Estimates, from a fitted model

# ML-estimated electronic permittivity; ML-estimated thermal conductivity [W/(m K)]; ML-estimated highest optical mode frequency [cm⁻¹]
Tb2CuO4 | 5.9 6.3 570
Li2Nb4O11 | 4.92 2.84 910
NiIn₂Se₄ | 8.5 2.41 270
MnBi0.11Sb1.89Te4 | 30.2 1.13 170
RbNbFe₂O₆ | 4.40 2.84 840
TaAgS2.7Te0.3 | 13.8 0.91 380
MgAl₂F₈ | 1.81 7.6 720
H₄PbO₄ | 3.49 2.03 2800
CuAg₄MoO₆ | 5.8 0.83 790
CaCu₃Ti₄S₁₂ | 13.0 1.12 390
HoBi₂FO₄ | 4.88 1.53 600
SrEr₂Se₄ | 6.1 1.64 200
Na₂Mn₂Ge₂O₇ | 2.96 2.70 820
RuS₁.₈₅O₀.₁ (space group #205) | 13.2 15.1 480
Bi₁₄O₂₀(SeO₄) | 5.4 0.99 720
Ba₂GeO₄ | 3.43 2.17 770
GdMgAsO (space group P4/nmm) | 7.6 4.05 450
LuBr₃ | 3.45 1.48 210
SrMg₃Br₈ | 3.14 1.05 280
KFe₂SbW₂O₁₂ | 4.07 3.10 970
Sn₃HgS₇ | 7.3 1.15 370
Nd₇BP₂O₁₇ | 3.57 1.56 1100
OsBr₄ | 6.2 1.41 290
Fe₀.₈₄₆₄Al₀.₀₇₃₆O | 5.8 3.97 610